Machine-learning estimates, not calculations

Formula	Space group	Case	Theory	Migration barrier [eV]
3C-SiC	F-43m	vacancy-assisted diffusion of substitutional As on Si sites, doubly negative	ML-HSE06	3.48
rutile GeO2	P4_2/mnm	N_i diffusion, triply negative	ML-predicted HSE06	1.85
zircon-type HfSiO4	I4_1/amd	Ti_i diffusion, triply positive	surrogate r²SCAN	0.53
Ge	Fd-3m	vanadium migration by the interstitial mechanism, diamond-cubic, charge 0	ML-estimated r²SCAN	0.96
diamond-cubic Si	Fd-3m	I_i diffusion, singly negative	estimated r²SCAN	1.23
θ-Al2O3	C2/m	vacancy-assisted diffusion of substitutional Te on O sites, net charge 0	ML-r²SCAN	4.35
ZnO	P63mc	Fe migration by the interstitial mechanism, wurtzite, charge 0	surrogate HSE06	0.66
orthorhombic Si2N2O	Cmc2_1	Zn_i diffusion, singly positive	estimated HSE06	0.45
tetragonal SnO	P4/nmm	W_i diffusion, net charge +4	ML-estimated HSE06	1.36
zircon-type ZrSiO4	I4_1/amd	As_i diffusion, singly positive	surrogate r²SCAN	0.6
ZrO2	P42/nmc	Ge migration by the interstitial mechanism, tetragonal, charge +2	ML-predicted r²SCAN	1.74
GaN	P63mc	Nb migration by the interstitial mechanism, wurtzite, charge +2	ML-r²SCAN	1.49
ZnTe	F-43m	Mo migration by the vacancy mechanism, zinc-blende, on Zn's site, paired with a vacancy of Zn, charge +2	ML-HSE06	1.79
LaAlO3	R-3c	Ta migration by the interstitial mechanism, rhombohedral, charge +3	ML-r²SCAN	1.85
β-Si3N4	P6_3/m	C_i diffusion, doubly positive	ML-predicted r²SCAN	0.99
β-Ga2O3	C2/m	vacancy-assisted diffusion of substitutional Ni on Ga sites, triply negative	surrogate HSE06	1.89
HfO2	Pca21	C migration by the vacancy mechanism, polar orthorhombic, on O's site, paired with a vacancy of O, charge +2	ML-r²SCAN	1.47
SnO2	P42/mnm	H migration by the interstitial mechanism, rutile, charge -1	ML-HSE06	0.8
zincblende AlAs	F-43m	Si_i diffusion, doubly positive	estimated r²SCAN	1.15
wurtzite AlN	P6_3mc	vacancy-assisted diffusion of substitutional Se on N sites, doubly positive	ML-predicted HSE06	4.94
zincblende CdTe	F-43m	Si_i diffusion, doubly negative	surrogate r²SCAN	0.85
TiSi2	Fddd	Mg migration by the vacancy mechanism, C54, on Ti's site, paired with a vacancy of Ti	estimated r²SCAN	3.87
wurtzite BeO	P6_3mc	vacancy-assisted diffusion of substitutional Nb on Be sites, doubly negative	ML-HSE06	2.86
GaAs	F-43m	Zr migration by the interstitial mechanism, zinc-blende, charge +4	estimated r²SCAN	1.87